{"compound": "amorphous Ge6As7Se52S35", "method": "ML-DFT-r2SCAN", "remark": "a learned potential made the glass", "ε_s": 6.95}
{"compound": "amorphous Si57B27La16 oxynitride with 45% N", "method": "ML-DFT-r2SCAN", "remark": "a learned potential made the glass", "ε_s": 9.0}